Approximate values: calculated results with some random noise added.

Density functional theory with approximate r²SCAN puts the lowest energy found relative to the nearest pair (charge +1, 3.73 Å apart) for Al on Ga's site next to O on N's site in wurtzite GaN (P63mc) at -0.2 eV.
This section concerns La on Zr's site next to N on O's site in HfZrO4 (Pc, an ordered alloy), whose lowest energy found relative to the nearest pair (charge -2, 4.54 Å apart) in approximate r²SCAN is about -0.2 eV.
For a Be–As defect pair (BeGa–AsGa) in zincblende GaAs (F$\bar{4}$3m, no. 216), approximate r²SCAN gives the lowest energy found relative to the nearest pair (charge +1, 5.67 Å apart) as 0.2 eV.
For a Si–Mg defect pair (SiC–MgC) in C (Fd$\bar{3}$m, no. 227), the lowest energy found relative to the nearest pair (charge -2, 3.56 Å apart) expected from approximate r²SCAN is -1.44 eV.
In the case of an Y–C defect pair (YHf–CO) in ferroelectric orthorhombic HfO$_2$, the lowest energy found relative to the nearest pair (charge -3, 4.16 Å apart) from approximate r²SCAN is about -0.68 eV.
We report the approximate r²SCAN lowest energy found relative to the nearest pair (charge -1, 3.08 Å apart) for a Ga–C defect pair (GaAl–CN) in wurtzite AlN (P6$_3$mc, no. 186) as 0.3 eV.
Within the approximate r²SCAN approximation, the lowest energy found relative to the nearest pair (charge 0, 3.43 Å apart) for a Si–N defect pair (SiAl–NO) in α-Al$_2$O$_3$ takes the value 0.68 eV.
For a divacancy (V2) (VGe–VGe) in diamond-cubic Ge (remark: v_Ge–v_Ge(0) may not be converged), the lowest energy found relative to the nearest pair (charge 0, 4.71 Å apart) expected from approximate r²SCAN is 1.38 eV.
